Predictions of a model fitted to DFT for possibly hypothetical materials

interface of BiScO3 with CaxPb1−xZrO3 (x = 0.5) (substrate: NaNbO3(001)) by an ML model of a dielectric-dependent hybrid with spin–orbit coupling (remark: this method failed a lab check) -> Ec(Ca0.5Pb0.5ZrO3) - Ec(BiScO3) 0.94 eV
La0.5Y0.5Al0.25Sc0.75O3/BaTiO3 on LaAl0.75Sc0.25O3(001) by an ML model of a dielectric-dependent hybrid with spin–orbit coupling (remark: this method failed a lab check) -> Ec(BaTiO3) - Ec(La0.5Y0.5Al0.25Sc0.75O3) -2.98 eV
RbTaO3/AgNbO3 on LaAl0.5In0.5O3(001) by an ML model of a dielectric-dependent hybrid with spin–orbit coupling (remark: this method failed a lab check) -> Ec(AgNbO3) - Ec(RbTaO3) -0.67 eV
interface of LaxBi1−xLuO3 (x = 0.5) with PbHfxTi1−xO3 (x = 0.5) (substrate: SrTiO3(001)) by an ML model of a dielectric-dependent hybrid with spin–orbit coupling (remark: this method failed a lab check) -> Ec(PbHf0.5Ti0.5O3) - Ec(La0.5Bi0.5LuO3) -0.83 eV
interface of β-Al1.25In0.25Ga0.5O3 with β-AlxIn1−xGaO3 (x = 0.75) (substrate: β-Ga2O3(−201)) by an ML model of a dielectric-dependent hybrid with spin–orbit coupling (remark: this method failed a lab check) -> Ec(β-Al0.75In0.25GaO3) - Ec(β-Al1.25In0.25Ga0.5O3) -0.25 eV
β-Al0.5In0.25Ga1.25O3/β-Al0.5Ga1.5O3 on β-Al1.25In0.25Ga0.5O3(−201) by an ML model of a dielectric-dependent hybrid with spin–orbit coupling (remark: this method failed a lab check) -> Ec(β-Al0.5Ga1.5O3) - Ec(β-Al0.5In0.25Ga1.25O3) 0.09 eV
interface of BaTiO3 with LaScO3 (substrate: KSbO3(001)) by an ML model of a dielectric-dependent hybrid with spin–orbit coupling (remark: this method failed a lab check) -> Ec(LaScO3) - Ec(BaTiO3) 2.76 eV
interface of YScO3 with LaxY1−xScO3 (x = 0.5) (substrate: Ba0.5Pb0.5TiO3(001)) by an ML model of a dielectric-dependent hybrid with spin–orbit coupling (remark: this method failed a lab check) -> Ec(La0.5Y0.5ScO3) - Ec(YScO3) -0.35 eV
interface of BaxPb1−xHfO3 (x = 0.5) with Sr0.5Pb0.5Hf0.75Sn0.25O3 (substrate: KNb0.75Sb0.25O3(001)) by an ML model of a dielectric-dependent hybrid with spin–orbit coupling (remark: this method failed a lab check) -> Ec(Sr0.5Pb0.5Hf0.75Sn0.25O3) - Ec(Ba0.5Pb0.5HfO3) 0.33 eV
interface of β-Al0.75In0.5Ga0.75O3 with β-AlInxGa1−xO3 (x = 0.25) (substrate: β-Al1.25In0.5Ga0.25O3(−201)) by an ML model of a dielectric-dependent hybrid with spin–orbit coupling (remark: this method failed a lab check) -> Ec(β-AlIn0.25Ga0.75O3) - Ec(β-Al0.75In0.5Ga0.75O3) 0.36 eV
interface of NaSbO3 with LaScO3 (substrate: KTa0.25Nb0.75O3(001)) by an ML model of a dielectric-dependent hybrid with spin–orbit coupling (remark: this method failed a lab check) -> Ec(LaScO3) - Ec(NaSbO3) 3.91 eV
SrZr0.75Sn0.25O3/AgTaO3 on SrZr0.75Sn0.25O3(001) by an ML model of a dielectric-dependent hybrid with spin–orbit coupling (remark: this method failed a lab check) -> Ec(AgTaO3) - Ec(SrZr0.75Sn0.25O3) -1.94 eV
interface of PbTiO3 with AgNbO3 (substrate: CaZr0.5Ge0.5O3(001)) by an ML model of a dielectric-dependent hybrid with spin–orbit coupling (remark: this method failed a lab check) -> Ec(AgNbO3) - Ec(PbTiO3) -0.48 eV
interface of CaSnO3 with LaScO3 (substrate: KTa0.25Sb0.75O3(001)) by an ML model of a dielectric-dependent hybrid with spin–orbit coupling (remark: this method failed a lab check) -> Ec(LaScO3) - Ec(CaSnO3) 2.12 eV
interface of β-(InxGa1−x)2O3 (x = 0.125) with β-(AlxIn1−x)2O3 (x = 0.75) (substrate: β-Ga2O3(001)) by an ML model of a dielectric-dependent hybrid with spin–orbit coupling (remark: this method failed a lab check) -> Ec(β-Al1.5In0.5O3) - Ec(β-In0.25Ga1.75O3) 0.95 eV
interface of KTaO3 with Sr0.5Ca0.5Sn0.25Ti0.75O3 (substrate: PrScO3(001)) by an ML model of a dielectric-dependent hybrid with spin–orbit coupling (remark: this method failed a lab check) -> Ec(Sr0.5Ca0.5Sn0.25Ti0.75O3) - Ec(KTaO3) 0.16 eV
interface of KxNa1−xSbO3 (x = 0.5) with La0.5Bi0.5Al0.25Sc0.75O3 (substrate: KTaO3(001)) by an ML model of a dielectric-dependent hybrid with spin–orbit coupling (remark: this method failed a lab check) -> Ec(La0.5Bi0.5Al0.25Sc0.75O3) - Ec(K0.5Na0.5SbO3) 3.13 eV
interface of LaInO3 with BiYO3 (substrate: LaInO3(001)) by an ML model of a dielectric-dependent hybrid with spin–orbit coupling (remark: this method failed a lab check) -> Ec(BiYO3) - Ec(LaInO3) -0.32 eV
interface of LaLuO3 with PbZrxSn1−xO3 (x = 0.75) (substrate: SrTiO3(001)) by an ML model of a dielectric-dependent hybrid with spin–orbit coupling (remark: this method failed a lab check) -> Ec(PbZr0.75Sn0.25O3) - Ec(LaLuO3) -3.26 eV
interface of β-(AlxIn1−x)2O3 (x = 0.75) with β-(AlxGa1−x)2O3 (x = 0.375) (substrate: β-Al0.75Ga1.25O3(001)) by an ML model of a dielectric-dependent hybrid with spin–orbit coupling (remark: this method failed a lab check) -> Ec(β-Al0.75Ga1.25O3) - Ec(β-Al1.5In0.5O3) -0.09 eV
interface of β-Al1.5In0.25Ga0.25O3 with β-(AlxGa1−x)2O3 (x = 0.375) (substrate: β-AlIn0.25Ga0.75O3(−201)) by an ML model of a dielectric-dependent hybrid with spin–orbit coupling (remark: this method failed a lab check) -> Ec(β-Al0.75Ga1.25O3) - Ec(β-Al1.5In0.25Ga0.25O3) -0.43 eV
interface of La0.5Bi0.5Al0.5Sc0.5O3 with SrxPb1−xTiO3 (x = 0.5) (substrate: Ba0.5Pb0.5TiO3(001)) by an ML model of a dielectric-dependent hybrid with spin–orbit coupling (remark: this method failed a lab check) -> Ec(Sr0.5Pb0.5TiO3) - Ec(La0.5Bi0.5Al0.5Sc0.5O3) -0.92 eV
K0.5Na0.5SbO3/Ba0.5Sr0.5Hf0.25Ti0.75O3 on SrHf0.75Ti0.25O3(001) by an ML model of a dielectric-dependent hybrid with spin–orbit coupling (remark: this method failed a lab check) -> Ec(Ba0.5Sr0.5Hf0.25Ti0.75O3) - Ec(K0.5Na0.5SbO3) 2.08 eV
CaSnO3/LaAlO3 on NdGaO3(001) by an ML model of a dielectric-dependent hybrid with spin–orbit coupling (remark: this method failed a lab check) -> Ec(LaAlO3) - Ec(CaSnO3) 0.94 eV